Estimated by a model fitted to DFT

According to ML-predicted DFT-HSE06, a pair made of W at the Sn position and a vanadium interstitial defect in rutile stannic oxide (remark: shallow levels aren't counted) has a (+2/+3) charge transition level above the VBM of 1.97 eV. According to estimated HSE06, Be in place of one Hf atom paired with K in place of one Hf atom in monoclinic HfO2 has a binding energy (positive if they attract) (Be_Hf(0) + K_Hf(0) → Be_Hf–K_Hf(0)) of 2.51 eV. At the surrogate HSE06 level, substitutional Li on the Al sublattice next to Nb in place of one Al atom in α-Al2O3 (remark: shallow levels aren't counted) shows a transition level for +1/0 relative to the VBM of 0.68 eV. At the ML-r2SCAN level, the +3 state of Ti_int in SiC (3C) shows a kinetic barrier to long-range diffusion of 2.48 eV. According to ML-predicted HSE06, Fe interstitial carrying total charge +1 in ZnTe (zinc-blende) has an energy barrier for diffusion (excluding formation) of 0.41 eV. According to ML-HSE06, F on O's site next to Y on Si's site in α-quartz SiO2 has a neutral binding energy of 6.33 eV. At the ML-HSE06 level, one Te atom in place of a host Si atom and one Cr atom in an interstitial position on neighbouring sites in diamond cubic Si (space group Fd-3m) shows an equilibrium binding energy at mid-gap of 0.11 eV. According to ML-predicted HSE06, the Hf_Ga-N_i complex in α-GaN has a binding energy (positive if they attract) (Hf_Ga(+1) + N_i(+1) → Hf_Ga–N_i(+2)) of -0.49 eV. At the ML-estimated r2SCAN level, vacancy-assisted Ca on Au sites (with V_Au) in fcc Au shows a rate-limiting migration barrier of 1.14 eV. At the ML-predicted HSE06 level, Fe on Al's site next to P on N's site in 2H-AlN shows an association energy for Fe_Al(+1) + P_N(+2) → Fe_Al–P_N(+3) of 1.03 eV. According to ML-predicted HSE06, Re on Zr's site next to Ti on Zr's site in monoclinic ZrO2 (remark: shallow levels aren't counted) has a E(+3/+2) − E_VBM of 2.24 eV. According to surrogate HSE06, a nearest-neighbor pair of a fluorine interstitial and a vacant zirconium site in HfZrO4 (space group Pc) (an ordered alloy) has a binding energy for all-neutral constituents of 1.88 eV.